{"compound": "ZrOs/GaAs (110) metal-semiconductor junction", "method": "ML-r²SCAN with HSE06 band edges", "remark": "this method failed a lab check", "electron barrier [eV]": 0.42}